Estimates for ideal, clean interfaces

{"compound": "L12 TmIn3(100)/hexagonal TaB2(10-12) interface", "method": "surrogate r2SCAN+rVV10", "work of separation (WoS) [J/m^2]": 3.14}
{"compound": "hcp Er(0001)/cubic ZrO2(111) interface", "method": "surrogate r2SCAN+rVV10", "remark": "this method failed a lab check: work of separation", "work of separation (WoS) [J/m^2]": 2.32}
{"compound": "P213 CoSi(100) on P-3m1 HfS2(0001)", "method": "surrogate r2SCAN+rVV10", "remark": "this method failed a lab check: work of separation", "work of separation (WoS) [J/m^2]": 0.85}
{"compound": "cubic Xe(111)/cubic InP(111)B interface", "method": "surrogate r2SCAN+rVV10", "work of separation (WoS) [J/m^2]": 0.13}
{"compound": "monoclinic Pt3Si(10-1)/trigonal Ta2C(01-11) interface", "method": "surrogate r2SCAN+rVV10", "work of separation (WoS) [J/m^2]": 3.63}
{"compound": "P63/mmc Ru(10-10) on P-3m1 CaMg2N2(10-11)", "method": "surrogate r2SCAN+rVV10", "remark": "this method failed a lab check: work of separation", "work of separation (WoS) [J/m^2]": 1.86}
{"compound": "monoclinic NbSe3(10-1)/tetragonal CuInSe2(101) interface", "method": "surrogate r2SCAN+rVV10", "remark": "this method failed a lab check: work of separation", "work of separation (WoS) [J/m^2]": 0.32}
{"compound": "P63/mmc Tc(0001) on R-3c GaF3(01-12)", "method": "surrogate r2SCAN+rVV10", "remark": "this method failed a lab check: work of separation", "work of separation (WoS) [J/m^2]": 0.79}
{"compound": "3C-Ag(111)/β-Co(110) interface", "method": "surrogate r2SCAN+rVV10", "work of separation (WoS) [J/m^2]": 2.74}
{"compound": "cubic ZnS(111)A/trigonal ZrS2(0001) interface", "method": "surrogate r2SCAN+rVV10", "work of separation (WoS) [J/m^2]": 0.17}
{"compound": "rhombohedral CdCl2(0001)/tetragonal CdSiAs2(110) interface", "method": "surrogate r2SCAN+rVV10", "work of separation (WoS) [J/m^2]": 0.18}
{"compound": "cubic Nb3Ge(111)/monoclinic PbTi3O7(001) interface", "method": "surrogate r2SCAN+rVV10", "remark": "this method failed a lab check: work of separation", "work of separation (WoS) [J/m^2]": 2.57}
{"compound": "hexagonal CuAlO2(10-10)/cubic ZrOS(100) interface", "method": "surrogate r2SCAN+rVV10", "work of separation (WoS) [J/m^2]": 1.42}
{"compound": "I4/mcm Ta5Si3(110) on Fm-3m Pd(111)", "method": "surrogate r2SCAN+rVV10", "work of separation (WoS) [J/m^2]": 4.87}
{"compound": "P4/mmm MnPt(101) on I4/mmm ZrAl3(001)", "method": "surrogate r2SCAN+rVV10", "work of separation (WoS) [J/m^2]": 3.45}
{"compound": "A15 Nb3Au(111)/cubic ZrO2(111) interface", "method": "surrogate r2SCAN+rVV10", "remark": "this method failed a lab check: work of separation", "work of separation (WoS) [J/m^2]": 2.03}
{"compound": "cubic KCl(100)/cubic InSb(100) interface", "method": "surrogate r2SCAN+rVV10", "work of separation (WoS) [J/m^2]": 0.3}
{"compound": "hexagonal LaGa2(10-12)/rock-salt ThGe(100) interface", "method": "surrogate r2SCAN+rVV10", "work of separation (WoS) [J/m^2]": 1.74}
{"compound": "B1 LuN(100)/orthorhombic PbBr2(100) interface", "method": "surrogate r2SCAN+rVV10", "work of separation (WoS) [J/m^2]": 0.5}
{"compound": "cubic SrN2O6(100)/cubic NaCl(100) interface", "method": "surrogate r2SCAN+rVV10", "work of separation (WoS) [J/m^2]": 0.21}
{"compound": "cubic TiIr3(111)/orthorhombic YCrO3(110) interface", "method": "surrogate r2SCAN+rVV10", "remark": "this method failed a lab check: work of separation", "work of separation (WoS) [J/m^2]": 2.27}
{"compound": "Fm-3m Na2S(111) on R-3m RbDyO2(0001)", "method": "surrogate r2SCAN+rVV10", "work of separation (WoS) [J/m^2]": 0.37}
{"compound": "Mo2B(101) covered by Be(0001)", "method": "surrogate r2SCAN+rVV10", "remark": "this method has passed no lab check, and failed one on pairs that react", "interfacial cleavage energy [J/m^2]": 4.22}
{"compound": "MoB(112) covered by CoAl(110)", "method": "surrogate r2SCAN+rVV10", "remark": "this method has passed no lab check, and failed one on pairs that react", "interfacial cleavage energy [J/m^2]": 3.98}